Estimated by a model fitted to DFT

With ML-estimated HSE, we obtain for the Ca_In–Ba_Ga complex in monoclinic ZnGaInO₄ (#10) (ordered alloy phase) (remark: shallow levels aren't counted) a charge-state transition level (1+/0) referenced to the VBM of 0.35 eV.
With ML-HSE, we obtain for the Ti_Hf–Ta_Hf complex in baddeleyite-type HfO₂ a pair binding energy for Fermi level at the host's own trapped hole's level (positive = bound) of -0.12 eV.
Calculations on the O_C–N_C complex in cubic C (#227) with surrogate HSE yield a pair binding energy for neutral defects (positive = bound) of 3.74 eV.
Calculations on P on O's site next to Si on Sn's site in rutile SnO2 (P42/mnm) with ML-predicted HSE (remark: shallow levels aren't counted) yield a charge-state transition level (0/1-) referenced to the VBM of 2.63 eV.
Calculations on the Feᵢ–Nb_Al complex in AlN with surrogate HSE (remark: shallow levels aren't counted) yield a charge-state transition level (1+/0) referenced to the VBM of 3.74 eV.
With estimated HSE, we obtain for the Sc_C–Ge_Si complex in 4H-SiC (#186) a pair binding energy for EF = Ev + Eg/2 (positive = bound) of 0.21 eV.
Calculations on the Liᵢ–Sn_Ga complex in β-Ga₂O₃ (#12) with ML-HSE (remark: shallow levels aren't counted) yield a charge-state transition level (2+/0) referenced to the VBM of 4.13 eV.
Calculations on the Niᵢ–V_Ga complex in GaAs with estimated HSE (remark: shallow levels aren't counted) yield a charge-state transition level (1-/2-) referenced to the VBM of 0.9 eV.
Calculations on the Nᵢ–Ta_Hf complex in monoclinic ZrHfO₄ (#7) (ordered alloy phase) with surrogate HSE yield a pair binding energy for (Ta_Hf-Nᵢ)⁴⁺ from Ta_Hf¹⁺ + Nᵢ³⁺ (positive = bound) of -0.02 eV.
Calculations on the Zn_In–Ag_In complex in bixbyite In₂O₃ with ML-estimated HSE (remark: shallow levels aren't counted) yield a charge-state transition level (0/1-) referenced to the VBM of 1.2 eV.
Calculations on Zrᵢ diffusion in trigonal La₂O₃ (#164) (hexagonal, +2 charge state) with surrogate HSE yield a migration barrier of 1.59 eV.
With ML-predicted r²SCAN, we obtain for Zr migration by the interstitial mechanism in GaSb (F-43m) (zinc-blende, charge +2) a migration barrier of 1.46 eV.
Calculations on the Feᵢ–Te_Si complex in Si with ML-HSE yield a pair binding energy for (Te_Si-Feᵢ)²⁺ from Te_Si²⁺ + Feᵢ⁰ (positive = bound) of 0.13 eV.
With ML-HSE, we obtain for Sc on Zr's site next to Zr on O's site in monoclinic ZrO2 (P21/c) a pair binding energy for EF = Ev + Eg/2 (positive = bound) of 1.6 eV.
With ML-r²SCAN, we obtain for Mnᵢ diffusion in cubic BAs (#216) (zinc-blende, +2 charge state) a migration barrier of 1.87 eV.
With estimated r²SCAN, we obtain for migration of the P_O–V_O pair in MgO (-1 charge state) a migration barrier of 4.94 eV.
Calculations on the O_P–Hf_In complex in InP with ML-estimated HSE (remark: shallow levels aren't counted) yield a charge-state transition level (1+/0) referenced to the VBM of 0.97 eV.
With ML-HSE, we obtain for Br on N's site next to Li on Ga's site in wurtzite GaN (P63mc) (remark: shallow levels aren't counted) a charge-state transition level (2+/1+) referenced to the VBM of 0.09 eV.
With ML-HSE, we obtain for the V_N–Mg_B complex in cubic BN (#216) (remark: shallow levels aren't counted) a charge-state transition level (2+/1+) referenced to the VBM of 1.12 eV.
Calculations on the Niᵢ–Ge_Y complex in bixbyite Y₂O₃ with ML-estimated HSE (remark: shallow levels aren't counted) yield a charge-state transition level (1+/1-) referenced to the VBM of 3.65 eV.
With ML-HSE, we obtain for the Re_W–P_W complex in 2H-WS₂ (#194) a pair binding energy for neutral defects (positive = bound) of 1.26 eV.
Calculations on migration of the F_Te–V_Te pair in CdTe (+3 charge state) with ML-estimated HSE yield a migration barrier of 1.15 eV.
Calculations on the Ta_Zr–Na_Zr complex in tetragonal ZrSiO₄ (#141) with surrogate HSE yield a pair binding energy for (Na_Zr-Ta_Zr)²⁺ from Na_Zr¹⁺ + Ta_Zr¹⁺ (positive = bound) of -0.15 eV.
With estimated r²SCAN, we obtain for Siᵢ diffusion in AlAs (neutral) a migration barrier of 0.9 eV.